Estimated by a model fitted to DFT

ML-r2SCAN+rVV10 run on tetragonal Mn2Au(110) grown on cubic YPt3(110) finished: ideal work of separation = 3.69 J/m^2
ML-r2SCAN+rVV10 run on α-Pt2Si(101) grown on rhombohedral Ba2PCl(01-12) (remark: this method failed a lab check: work of separation) finished: ideal work of separation = 0.73 J/m^2
ML-r2SCAN+rVV10 run on monoclinic Ni3Sn4(001) grown on rhombohedral NaYS2(10-14) (remark: this method failed a lab check: work of separation) finished: ideal work of separation = 0.73 J/m^2
ML-r2SCAN+rVV10 run on emplectite BiCuS2(001) grown on orthorhombic Au2O3(100) finished: ideal work of separation = 1.52 J/m^2
ML-r2SCAN+rVV10 run on rock-salt LiF(100) grown on orthorhombic GeAsSe(001) finished: ideal work of separation = 0.21 J/m^2
ML-r2SCAN+rVV10 run on Sc(0001) deposited on OsO2(101) (remark: this method has passed no lab check, and failed one on pairs that react) finished: ideal work of separation = 5.82 J/m^2
ML-r2SCAN+rVV10 run on P213 CoSi(110) on P63mc BeO(10-10) (remark: this method failed a lab check: work of separation) finished: ideal work of separation = 0.9 J/m^2
ML-r2SCAN+rVV10 run on cubic BaF2(110) grown on rhombohedral TlBiTe2(10-14) finished: ideal work of separation = 0.43 J/m^2
ML-r2SCAN+rVV10 run on hexagonal ZnO(10-10) grown on rock-salt LuN(100) finished: ideal work of separation = 1.58 J/m^2
ML-r2SCAN+rVV10 run on Pm-3m NiAl(110) on Fm-3m LiF(100) (remark: this method failed a lab check: work of separation) finished: ideal work of separation = 0.41 J/m^2
ML-r2SCAN+rVV10 run on tetragonal Mo5Si3(100) grown on hexagonal NbSi2(10-10) finished: ideal work of separation = 4.26 J/m^2
ML-r2SCAN+rVV10 run on B2 HoRh(110) grown on bcc V(110) finished: ideal work of separation = 3.76 J/m^2